# Output of a DFT surrogate for known or invented materials (not first-principles results)

Q: What does ML-r2SCAN+rVV10 with HSE06 band edges give for Cmcm TaB(010) on Fm-3m MgO(100) (remark: this method failed a lab check)?
A: The n-type Schottky barrier height is 2.06 eV.